Predictions of a model fitted to DFT:

Fe2(SO4)(OH)2 (C2/c)
functional: ML-r²SCAN+U
volume per atom: 10.2 Å3/atom

Th5CdS4 (P4/mmm)
functional: ML-r²SCAN+rVV10
volume per atom: 24 Å3/atom

Ir4Rh2Sc (I4/mmm)
functional: ML-r²SCAN
volume per atom: 15 Å3/atom

Ta4Zn2Ge6SrS (P4mm)
functional: ML-r²SCAN
volume per atom: 17 Å3/atom